Surrogate-model predictions

We ran ML-r2SCAN meta-GGA on the lutetium–vacancy pair moving on the silicon sublattice in 3C-SiC [F-43m] (+1 charge state) and found that its migration barrier is 6.13 eV.

We ran ML-predicted r2SCAN meta-GGA on Ni migration by the interstitial mechanism in GaN [P63mc] (wurtzite, charge +3) and found that its migration barrier is 1.36 eV.

When the sulfur–vacancy pair moving on the oxygen sublattice in bixbyite Sc₂O₃ [Ia-3] (neutral) is calculated with surrogate r2SCAN meta-GGA, the migration barrier is 2.84 eV.

We ran ML-predicted HSE06 hybrid DFT on Coᵢ diffusion in α-quartz GeO₂ [P3₁21] (neutral) and found that its migration barrier is 0.33 eV.

We ran ML-estimated r2SCAN meta-GGA on the nickel–vacancy pair moving on the aluminum sublattice in AlN (-2 charge state) and found that its migration barrier is 2.39 eV.

When the boron–vacancy pair moving on the zirconium sublattice in monoclinic ZrO₂ [P2₁/c] (-5 charge state) is calculated with ML-predicted HSE06 hybrid DFT, the migration barrier is 2.22 eV.

When Br migration by the interstitial mechanism in Al2O3 [R-3c] (corundum, charge +3) is calculated with estimated HSE06 hybrid DFT, the migration barrier is 2.69 eV.

When S migration by the vacancy mechanism in YF3 [Pnma] (orthorhombic, on F's site, paired with a vacancy of F, charge 0) is calculated with ML-predicted HSE06 hybrid DFT, the migration barrier is 1.03 eV.